These calculated values have been blurred a little, so none is exact.

Within approximate r2SCAN+rVV10 with HSE06 band edges, the conduction band offset Ec(film) − Ec(substrate) for cubic CdSe(100) on a tetragonal AcOBr(001) substrate comes to about -2.0 eV.
Method: approximate r2SCAN; property: monovacancy formation energy; structure: the titanium–vacancy pair moving on the gold sublattice in gold; value: about 0.63 eV.
The entry for V_N-V_Al in aluminum nitride records the approximate PBE0 E(+3/+2) - E_VBM as 1.1 eV.
The approximate r2SCAN prediction for the unrelaxed W_sep of a crystalline Ta3WN4 electrode on amorphous HfO2 (remark: a learned potential made the glass) is about 1.32 J m⁻².
At the approximate r2SCAN level, the three-dimensional diffusion barrier (upper limit) for the sulfur–vacancy pair moving on the oxygen sublattice in α-quartz germanium oxide (#152, neutral charge state) (remark: The program warned of excitonic_instability at the lowest form or on the highest hop, so an electronic state may not be the lowest; At the highest saddle the closed shell isn't the lowest electronic state) is about 4.0 eV.
Applied to V_B-Be_B in boron nitride (#216) (remark: Be_B–v_B can rearrange into a lower defect), approximate HSE06 gives the association energy for neutral defects (energy released on pairing) as 0.36 eV.
With approximate r2SCAN, the energy change on moving the dopant from the main interface site to the Si lattice site in the seventh atomic layer on the Si side for substitutional Bi on the Si site at the GaP/Si(001) interface (sheet concentration of 1.69×10¹⁴ atoms/cm²) is -0.09 eV.
For a system consisting of Si0.65625Ge0.28125Sn0.0625/Si0.84375Ge0.15625 on Si0.5Ge0.5(001), the approximate HSE06 with spin–orbit coupling valence band offset Ev(first layer) − Ev(second layer) is 0.44 eV.
For Cl as an interstitial at the interface of Si0.5Ge0.5 on Ge(001) (0.78×10¹⁴ per cm²) (remark: the alloy is an ordered stand-in), the approximate r2SCAN energy change on moving the impurity from bulk germanium to the interface is -0.19 eV.
